Properties predicted by machine learning for possibly hypothetical materials (not first-principles results)

## Ba16CoSc7Mo8O48 [Fmmm], at 300 K
ML-r2SCAN+U results
median heat-carrier speed: 3.1 km s⁻¹

## RbNiCl3 [P63/mmc], at 300 K
ML-r2SCAN+U+rVV10 results
median heat-carrier speed: 2.4 km s⁻¹

## orthorhombic strontium platinum sulfide (SrPt3S6) [No. 55], T/K = 300
ML-r2SCAN+U results
median heat-carrier speed: 1.9 km s⁻¹

## trigonal strontium mercury nickel fluoride (SrHgNiF6) [No. 163], T/K = 300
ML-r2SCAN+U results
median heat-carrier speed: 1.8 km s⁻¹

## orthorhombic NaMnAsO4 [No. 52], T/K = 300
ML-r2SCAN+U results
median heat-carrier speed: 2.6 km s⁻¹

## monoclinic silver magnesium fluoride (Ag2Mg3F8) [No. 12], T/K = 300
ML-r2SCAN+U results
median heat-carrier speed: 2.0 km s⁻¹

## monoclinic zinc manganese selenide (Zn2MnSe3) [No. 9], T/K = 300
ML-r2SCAN results
median heat-carrier speed: 2.2 km s⁻¹

## monoclinic lanthanum yttrium oxide (La4Y2O9) [No. 15], T/K = 300
ML-r2SCAN results
median heat-carrier speed: 2.8 km s⁻¹

## Y2Ni(SO4)2(TeO3)2 [P-1], at 300 K
ML-r2SCAN+U results
median heat-carrier speed: 2.4 km s⁻¹

## cubic silver gold tantalum selenide (AgAu2TaSe4) [No. 200], T/K = 300
ML-r2SCAN+rVV10 results
median heat-carrier speed: 1.21 km s⁻¹

## monoclinic C22H14 [No. 4], T/K = 300
ML-r2SCAN results
median heat-carrier speed: 2.2 km s⁻¹

## monoclinic SrScGaGeO6 [No. 14], T/K = 300
ML-r2SCAN results
median heat-carrier speed: 3.0 km s⁻¹

## monoclinic manganese cobalt oxide (MnCo2O4) [No. 12], T/K = 300
ML-r2SCAN results
median heat-carrier speed: 3.8 km s⁻¹

## OGe [Pnma], at 300 K
ML-r2SCAN results
median heat-carrier speed: 2.4 km s⁻¹

## monoclinic LiGeNbO5 [No. 14], T/K = 300
ML-r2SCAN results
median heat-carrier speed: 3.1 km s⁻¹

## Ca4SnBi3Sb [Pna21], at 300 K
ML-r2SCAN results
median heat-carrier speed: 1.5 km s⁻¹